Surrogate-model predictions for possibly hypothetical materials.

Crystal, Symmetry, System, Functional, Result
CoNiSi3(01-18) slab, "R3m, No. 160", -, an ML model of the study of adsorption in HSE06 (starting from r2SCAN's structures), DFT-HSE06 adsorption energy of atomic hydrogen -0.5 eV
V3NiN3(001) slab, "I-4, No. 82", -, ML-RPBE, CO adsorption energy (RPBE) -1.0 eV
Al3Si(110) slab, "Fm-3m, No. 225", -, ML-RPBE, OOH adsorption energy (RPBE) 2.8 eV
SiAs2Se5(201) slab, "C2/m, No. 12", -, an ML model of the study of adsorption in HSE06 (starting from r2SCAN's structures), ΔE_ads(CO) at the HSE06 level -0.1 eV
BiCuSe3(001) slab, "C2/m, No. 12", -, ML-RPBE, adsorption energy of atomic hydrogen at the GGA-RPBE level 0.2 eV
ScPd2Ni(112) slab, "I4/mmm, No. 139", -, ML-r2SCAN, energy of chlorine adsorption with the regularized-restored SCAN (r²SCAN) functional -2.1 eV
CoAuSi2(100) slab, "P2_1, No. 4", -, an ML model of the study of adsorption in HSE06+D4 (starting from r2SCAN's structures), ΔE_ads of H (HSE06-D4) -0.2 eV
La6PtTi5, Cmmm, (010) surface, ML-r2SCAN, NH3 adsorption energy (r2SCAN) -0.8 eV